Estimates, from a fitted model

ML-estimated zero-frequency dielectric constant:
AgGaAs2O7 | 9.0
K2Be4B4O11 | 5.4
Ba2Na4Ta4TeO16 | 48.4
cubic Zn0.08Mg0.92O (Fm-3m) | 10.6
Ba2ZrMnO6 | 30.5
orthorhombic Ca0.27Sr0.73MnO3 (Pnma) | 39.5
Sr2ZnSn2O7 | 14.7
BiNbCo0.001Cu0.006V0.006O4.022 | 51
Ti0.25Zr0.25Hf0.25Sn0.225Pb0.025O2 | 29.6
AgTa0.43Nb0.57O3 | 400
EuNb3O12Sr3 | 32.9
Mn3Se2Br2O6 | 8.9
Fe3O7Gd0.08Yb1.92 | 20.3
LiNb3Cl3F25 | 4.94
cesium tantalate (CsTaO3) | 127
Sn0.887Y0.113O1.943 | 13.8